Rough figures, taken from calculations and perturbed at random.

Entry for diffusion of interstitial Ca in orthorhombic yttrium(III) fluoride (q = +2): approximate r²SCAN migration barrier (along [0 1 0]) = about 0.36 eV.
Using approximate r²SCAN, we find that the migration barrier (in all three dimensions) for diffusion of interstitial H in bcc elemental tantalum is about 0.16 eV.
The migration barrier (along [1 0 1]) obtained with approximate r²SCAN for diffusion of interstitial W in monoclinic hafnium(IV) oxide (q = +2) (remark: The program warned of excitonic_instability at the lowest form or on the highest hop, so an electronic state may not be the lowest; At the highest saddle the closed shell isn't the lowest electronic state; If the spin changes on the way, to 2 unpaired electrons, the barrier in r2SCAN could be as low as 2.65 eV; If the spin changes on the way, to 2 unpaired electrons, the barrier in HSE06 could be as low as 2.78 eV) is about 2.73 eV.
Next is diffusion of interstitial La in wurtzite zinc monoxide (q = +3) (remark: In r2SCAN a form with the displaced host atom further from the guest, or the host further rearranged, lies up to 0.5 eV below the lowest compact form), where approximate HSE06 puts the migration barrier (in all three dimensions) at about 0.96 eV.
If approximate r²SCAN is used for diffusion of interstitial Ga in hexagonal lanthanum sesquioxide (q = +1), the resulting migration barrier (within the (0 0 1) plane) is about 1.97 eV.
Using approximate HSE06, we find that the migration barrier (within the (0 0 1) plane) for diffusion of interstitial Mn in rhombohedral yttrium oxide fluoride (q = +2, unpaired electrons: 5) (remark: In r2SCAN the search met a form with two or more host atoms on other elements' sites, 2.6 eV under the path's top) is 2.94 eV.
The migration barrier (in all three dimensions) that approximate HSE06 assigns to Si migration by the interstitial mechanism in ZnS (F-43m, zinc-blende, charge +4) (remark: In r2SCAN a form with the displaced host atom further from the guest, or the host further rearranged, lies up to 0.5 eV below the lowest compact form) is 2.2 eV.
The table lists the approximate HSE06 migration barrier (within the (0 0 1) plane) for diffusion of interstitial Al in wurtzite zinc monoxide (q = +3) (remark: In r2SCAN a form with the displaced host atom further from the guest, or the host further rearranged, lies up to 0.3 eV below the lowest compact form) as 1.79 eV.
Note that the approximate r²SCAN migration barrier (within the (0 0 1) plane) for diffusion of interstitial C in hcp titanium is 1.97 eV.
